Estimated by a model fitted to DFT

| compound | method | remark | work of interfacial separation [J/m^2] |
|---|---|---|---|
| Pnma PdGe(101) on P4/mbm Nb3B2(111) | ML-r2SCAN+rVV10 | - | 3.47 |
| Ni2Ge(100)/NiSi2(110) | ML-r2SCAN+rVV10 | - | 2.43 |
| AuSn4(001)/SnO2(101) | ML-r2SCAN+rVV10 | this method failed a lab check: work of separation | 1.12 |
| Fe(110)/Al(110) | ML-r2SCAN+rVV10 | - | 3.64 |
| TiSi2(111) [Fddd]/PtGe2(010) | ML-r2SCAN+rVV10 | - | 1.97 |
| W5Si3(101)/Mo5Ge3(101) | ML-r2SCAN+rVV10 | - | 5.23 |
| WB(001)/TaSi2(10-10) | ML-r2SCAN+rVV10 | - | 3.55 |
| TaN(11-20) [P-62m]/Ba2ZnO3(001) | ML-r2SCAN+rVV10 | this method failed a lab check: work of separation | 1.89 |